Estimates, from a fitted model

For each compound: ML-estimated band gap [electronvolts]; ML-estimated Debye temperature Θ_D [kelvin]
ZnIn2TeSe3 = 1.7 201
Mn0.5Co0.5O = 3.0 468
Hf0.2InS3Si0.8 = 2.4 239
Cs4Si(PTe3)4 = 1.2 114
Li2Bi0.1Ti0.9SO6 = 3.6 529
ZnAgPSe4 = 2.1 210
Cd1.7Zn0.3BiVO6 = 2.7 298
Zr0.3Si2.7N4 = 4.7 827
Ca0.1Mn0.9O (Fm-3m) = 3.7 503
KSr2BS4 = 3.4 248
KScZn2S3Br2 = 3.1 220
BaMn1.2Fe0.8O3 = 2.1 358
Al0.7In0.3Sb = 1.4 262
K2WO3 = 1.8 284
Hf0.83Ge0.2Sn0.8Te4 = 0.42 166
BiFS0.8O0.2 = 1.7 200
CaHfO0.5S2.5 = 2.6 318
BaH6O6Pt = 2.8 289
HfS1.8Se0.2 = 1.6 230
Ca2PdTiO6 = 1.7 555
Cd0.75Hg0.25S = 1.8 198
Ni0.3Mg0.7S = 1.6 410
Eu0.8Ca0.2Cd2Sb2 = 0.52 179
Sr0.95Ca0.05CuO2 = 1.4 435